Estimates for ideal, clean interfaces

1. Fm-3m CaSe(100) with a R3m MoS2(0001) overlayer: ML-r2SCAN+rVV10 work of separation 0.31 J/m^2
2. P21/c Ba3As14(010) with a Fm-3m ZrO2(110) overlayer: ML-r2SCAN+rVV10 work of separation 0.5 J/m^2
3. YF3(001) (β-YF3 structure)–Fe(110) interface: ML-r2SCAN+rVV10 (remark: this method failed a lab check: a work of adhesion's change between two substrates) work of separation 0.92 J/m^2
4. P63/mmc Pt2Si3(0001) on R-3m MgCN2(01-12): ML-r2SCAN+rVV10 (remark: this method failed a lab check: work of separation) work of separation 0.79 J/m^2